- a-Ti0.69La0.31O1.845: ML-r²SCAN+rVV10 (remark: a learned potential made the glass) E-modulus 105 GPa
- amorphous B73Y27: ML-r2SCAN meta-GGA (remark: a learned potential made the glass; the modulus is about 15% above a fully relaxed glass's) E-modulus 151 GPa
- a-Si0.49B0.39H0.12 (mass density 2.254 g cm⁻³): ML-r²SCAN+rVV10 (remark: a learned potential made the glass) E-modulus 134 GPa
- a-C0.5H0.21Si0.18N0.11 (mass density 1.934 g cm⁻³): ML-r²SCAN+rVV10 (remark: a learned potential made the glass) E-modulus 114 GPa
- a-Hf0.45Ti0.29Zr0.26O2: ML-r²SCAN+rVV10 (remark: a learned potential made the glass) E-modulus 139 GPa
- a-Zn0.54W0.25In0.21O1.605: ML-r²SCAN+rVV10 (remark: a learned potential made the glass) E-modulus 73 GPa
- amorphous Si11Ge8As8S73: ML-r²SCAN+rVV10 (remark: a learned potential made the glass) E-modulus 11.5 GPa
- amorphous Cu69La31: ML-r2SCAN meta-GGA (remark: a learned potential made the glass; the modulus is about 15% above a fully relaxed glass's) E-modulus 45.5 GPa
- a-Nb0.71Bi0.16La0.13O2.21: ML-r²SCAN+rVV10 (remark: a learned potential made the glass) E-modulus 67 GPa
- a-Hf0.94Ti0.06O2: ML-r²SCAN+rVV10 (remark: a learned potential made the glass) E-modulus 150 GPa
- a-Al0.38La0.36Hf0.26O1.63: ML-r²SCAN+rVV10 (remark: a learned potential made the glass) E-modulus 108 GPa
- amorphous Fe51Nb32B17: ML-r2SCAN meta-GGA (remark: a learned potential made the glass; the modulus is about 15% above a fully relaxed glass's) E-modulus 154 GPa
- amorphous Sb40Ge41Se19: ML-r²SCAN+rVV10 (remark: a learned potential made the glass) E-modulus 40.6 GPa
- a-Ge63Se25Ta12: ML-r²SCAN+rVV10 (remark: a learned potential made the glass) E-modulus 64 GPa
- a-Al11B71Mo18: ML-r2SCAN meta-GGA (remark: a learned potential made the glass; the modulus is about 15% above a fully relaxed glass's) E-modulus 238 GPa
- a-As27Ge31Se8Te34: ML-r²SCAN+rVV10 (remark: a learned potential made the glass) E-modulus 26.2 GPa